Machine-learning estimates, not calculations

With surrogate HSE06 hybrid DFT, we obtain for a complex of a substitutional F impurity at the P site and a substitutional Ge impurity at the Ga site (FP–GeGa) in zinc-blende GaP (F-43m, no. 216) a binding energy (positive if they attract) (between neutral defects) of 1.42 eV.
With ML-predicted HSE06 hybrid DFT, we obtain for a complex of a substitutional F impurity at the C site and a substitutional In impurity at the C site (FC–InC) in 4H-SiC a binding energy (positive if they attract) (F_C(+2) + In_C(0) → F_C–In_C(+2)) of 2.21 eV.
Calculations on a complex of a substitutional Mg impurity at the Al site and the F interstitial (Mg_Al–F_i) in theta-Al2O3 with surrogate HSE06 hybrid DFT (remark: shallow levels aren't counted) yield a transition level above valence band (+1/0) of 0.18 eV.
Calculations on a complex of a substitutional F impurity at the O site and a substitutional Si impurity at the Zn site (FO–SiZn) in B4 ZnO with ML-HSE06 hybrid DFT yield a binding energy (positive if they attract) (F_O(+1) + Si_Zn(+2) → F_O–Si_Zn(+3)) of -1.35 eV.
Calculations on a complex of a substitutional Cd impurity at the Zr site and a substitutional Si impurity at the O site (CdZr–SiO) in m-ZrO2 with ML-predicted HSE06 hybrid DFT yield a binding energy (positive if they attract) (Cd_Zr(-2) + Si_O(+2) → Cd_Zr–Si_O(0)) of 2.13 eV.
With ML-predicted HSE06 hybrid DFT, we obtain for a complex of a substitutional Cl impurity at the As site and a substitutional Te impurity at the As site (ClAs–TeAs) in CuAu-I ordered In0.5Ga0.5As (P-4m2, no. 115) (alloy with ordered site occupancy) a binding energy (positive if they attract) (Cl_As(+2) + Te_As(+1) → Cl_As–Te_As(+3)) of -0.49 eV.
With ML-HSE06 hybrid DFT, we obtain for a complex of a substitutional P impurity at the Hf site and the O vacancy (PHf–VO) in HfO2 (Pca21, no. 29) a binding energy (positive if they attract) (between neutral defects) of 1.4 eV.
With surrogate HSE06 hybrid DFT, we obtain for a complex of a substitutional F impurity at the O site and the Cr interstitial (F_O–Cr_i) in rutile SnO2 (remark: shallow levels aren't counted) a transition level above valence band (+4/+3) of 1.13 eV.